Task: estimate the ML model of a dielectric-dependent hybrid + SOC result for the Ba0.5Sr0.5Sn0.25Ti0.75O3/BaGeO3 heterojunction on Sr0.5Pb0.5Hf0.25Sn0.75O3(001) (remark: this method failed a lab check).
Answer: ΔE_v (Ba0.5Sr0.5Sn0.25Ti0.75O3 relative to BaGeO3) -0.1 eV

Q: What does an ML model of a dielectric-dependent hybrid + SOC give for the BaZr0.5Sn0.5O3/BaSnO3 heterojunction on BaSnO3(001) (remark: this method failed a lab check)?
A: The ΔE_v (BaZr0.5Sn0.5O3 relative to BaSnO3) is 0.0 eV.

Task: estimate the ML model of a dielectric-dependent hybrid + SOC result for Y0.5Bi0.5ScO3/SrZrO3 on SrTiO3(001) (remark: this method failed a lab check).
Answer: ΔE_v (Y0.5Bi0.5ScO3 relative to SrZrO3) 1.5 eV

Q: What does an ML model of a dielectric-dependent hybrid + SOC give for the β-Al0.75Ga1.25O3/β-Al0.25In0.5Ga1.25O3 heterojunction on β-Al0.5In0.5GaO3(010) (remark: this method failed a lab check)?
A: The ΔE_v (β-Al0.75Ga1.25O3 relative to β-Al0.25In0.5Ga1.25O3) is -0.1 eV.

Q: What does an ML model of a dielectric-dependent hybrid + SOC give for β-In0.25Ga1.75O3/β-Al1.25In0.25Ga0.5O3 on β-Al0.25Ga1.75O3(−201) (remark: this method failed a lab check)?
A: The ΔE_v (β-In0.25Ga1.75O3 relative to β-Al1.25In0.25Ga0.5O3) is 0.3 eV.

Task: estimate the ML model of a dielectric-dependent hybrid + SOC result for the KTa0.5Sb0.5O3/LaAl0.25Sc0.75O3 heterojunction on PbSn0.5Ti0.5O3(001) (remark: this method failed a lab check).
Answer: ΔE_v (KTa0.5Sb0.5O3 relative to LaAl0.25Sc0.75O3) -0.5 eV

Task: estimate the ML model of a dielectric-dependent hybrid + SOC result for the β-Al0.25Ga1.75O3/β-Al1.25In0.25Ga0.5O3 heterojunction on β-In2O3(001) (remark: this method failed a lab check).
Answer: ΔE_v (β-Al0.25Ga1.75O3 relative to β-Al1.25In0.25Ga0.5O3) 0.3 eV

Q: What does an ML model of a dielectric-dependent hybrid + SOC give for the β-Al0.25In0.25Ga1.5O3/β-Al1.25Ga0.75O3 heterojunction on β-Al0.5Ga1.5O3(001) (remark: this method failed a lab check)?
A: The ΔE_v (β-Al0.25In0.25Ga1.5O3 relative to β-Al1.25Ga0.75O3) is 0.2 eV.

Q: What does an ML model of a dielectric-dependent hybrid + SOC give for the β-Al1.25In0.25Ga0.5O3/β-Al1.5In0.25Ga0.25O3 heterojunction on β-Al0.25Ga1.75O3(010) (remark: this method failed a lab check)?
A: The ΔE_v (β-Al1.25In0.25Ga0.5O3 relative to β-Al1.5In0.25Ga0.25O3) is 0.1 eV.

Q: What does an ML model of a dielectric-dependent hybrid + SOC give for the β-Al0.75Ga1.25O3/β-Al0.5In0.5GaO3 heterojunction on β-Al0.5Ga1.5O3(001) (remark: this method failed a lab check)?
A: The ΔE_v (β-Al0.75Ga1.25O3 relative to β-Al0.5In0.5GaO3) is -0.3 eV.

Q: What does an ML model of a dielectric-dependent hybrid + SOC give for the LaScO3/LaGa0.25Sc0.75O3 heterojunction on NdScO3(001) (remark: this method failed a lab check)?
A: The ΔE_v (LaScO3 relative to LaGa0.25Sc0.75O3) is 0.0 eV.

Q: What does an ML model of a dielectric-dependent hybrid + SOC give for the β-In0.5Ga1.5O3/β-Ga2O3 heterojunction on β-Al0.75Ga1.25O3(010) (remark: this method failed a lab check)?
A: The ΔE_v (β-In0.5Ga1.5O3 relative to β-Ga2O3) is 0.1 eV.

Task: estimate the ML model of a dielectric-dependent hybrid + SOC result for the Ba0.5Pb0.5HfO3/Ba0.5Ca0.5SnO3 heterojunction on LaGa0.25Sc0.75O3(001) (remark: this method failed a lab check).
Answer: ΔE_v (Ba0.5Pb0.5HfO3 relative to Ba0.5Ca0.5SnO3) 1.2 eV

Task: estimate the ML model of a dielectric-dependent hybrid + SOC result for the AgTaO3/Ba0.5Sr0.5Hf0.25Ti0.75O3 heterojunction on NaTaO3(001) (remark: this method failed a lab check).
Answer: ΔE_v (AgTaO3 relative to Ba0.5Sr0.5Hf0.25Ti0.75O3) 0.6 eV

Q: What does an ML model of a dielectric-dependent hybrid + SOC give for the β-Al1.25La0.25Sc0.5O3/β-Al0.5Ga1.5O3 heterojunction on β-Ga2O3(001) (remark: this method failed a lab check)?
A: The ΔE_v (β-Al1.25La0.25Sc0.5O3 relative to β-Al0.5Ga1.5O3) is -0.2 eV.

Task: estimate the ML model of a dielectric-dependent hybrid + SOC result for the SrZrO3/PbHf0.25Ti0.75O3 heterojunction on NdScO3(001) (remark: this method failed a lab check).
Answer: ΔE_v (SrZrO3 relative to PbHf0.25Ti0.75O3) -1.5 eV